ML estimates for real and hypothetical materials (not calculations)

compound	symmetry	system	method	remark	result
Ir1 Rh4 Zn1 (001)	Pmmm, no. 47	-	ML-r2SCAN	-	surface energy 2.0 J/m²
Al1 In7 Se20	Cm, no. 8	N substituting for Se (N_Se)	ML-HSE06	further charges may be stable	acceptor ionization energy (-/0) 0.7 eV
LiYH4	Ama2	-	ML-HSE06	-	predicted VBM–CBM gap 2.3 eV
iron	P63/mmc, no. 194	dilute solid solution of lithium	ML-r2SCAN	-	solution energy relative to the elemental solute 0.9 eV
junction between β-(InxGa1−x)2O3 (x = 0.125) and β-AlInxGa1−xO3 (x = 0.25) on β-Al1.25In0.5Ga0.25O3(001)	-	-	an ML model of a dielectric-dependent hybrid with spin–orbit coupling	this method failed a lab check	valence band offset ΔEv (positive if lower in β-AlIn0.25Ga0.75O3) 0.1 eV
Sr2MgZn2	C2/c	-	ML-r2SCAN	-	enthalpy of formation -0.2 eV per atom
B3 Co1 Ta3	Cmcm, no. 63	-	ML-r2SCAN	-	bulk modulus 297 GPa
I2 Nd2 Si1	P-3m1, no. 164	-	ML-r2SCAN+rVV10	-	isotope-pure κph at T = 300 K, averaged over directions (BTE, r2SCAN) 5 W m⁻¹ K⁻¹
Ga1 O3 Y1	P63cm, no. 185	-	ML-r2SCAN	-	static relative permittivity 13
Bi1 O4 Ta1	I41md, no. 109	-	ML-HSE06, on the structure from r2SCAN+U	-	high-frequency dielectric constant 5.3
a-Zr0.62Si0.29Ta0.09O2.04	-	-	ML-r2SCAN with HSE06's shift	a learned potential made the glass; this method failed a lab check	predicted Tauc gap 5.2 eV
Al2 Se5	C2/m, no. 12	N substituting for Se (N_Se), under the most favorable growth conditions for the defect	ML-r2SCAN+rVV10 with HSE06 band edges	further charges may be stable	formation energy (EF = Eg/2) 2.0 eV